Formula & Symmetry & System & Theory & Specific surface energy [J/m^2] \\
\hline
BaPbGaNbO$_6$ & R3 & (11$\bar{2}$0) face & ML-r2SCAN & 1.0 \\
GaMo$_3$N$_5$ & P31m & (11$\bar{2}$0) face & ML-PBEsol & 2.6 \\
Na$_2$CdTeS & Ima2 & (110) face & ML-r2SCAN & 0.3 \\
Sb$_4$Se$_2$S & R$\bar{3}$m & (0001) face & ML-r²SCAN+rVV10 & 0.2 \\
(TeF$_3$)(BiF$_4$) & I222 & (001) face & ML-r²SCAN+rVV10 & 0.3 \\
Y2Re2Ag2BiCl13 & Pmmm & (100) surface & ML-r²SCAN+rVV10 & 0.3 \\
Tm3Mn3Sn8 & Cmmm & (010) surface & ML-r2SCAN & 0.8 \\
Sr$_3$AsN & Imma & (001) face & ML-r2SCAN & 0.8 \\
Cu3Al & Pm-3m & (110) surface & ML-r2SCAN & 1.7 \\
AuZn & Amm2 & (111) face & ML-r2SCAN & 0.9 \\
Hf$_5$Sn$_4$ & P6$_3$/mcm & (11$\bar{2}$2) face & ML-r²SCAN+rVV10 & 1.7 \\
Pd$_4$ZnSi & Pmc2$_1$ & (111) face & ML-r²SCAN+rVV10 & 1.9 \\
TaW$_3$N$_6$ & P6$_3$/mcm & (11$\bar{2}$2) face & ML-r2SCAN & 2.3 \\
ordered LaAs$_{0.2}$P$_{0.8}$ & I$\bar{4}$ & (110) face & ML-r²SCAN+rVV10 & 1.1 \\
ScMgIn & Pmm2 & (051) face & ML-r2SCAN & 1.1 \\
Ta$_3$N$_4$ & I4/mmm & (001) face & ML-r2SCAN & 1.4 \\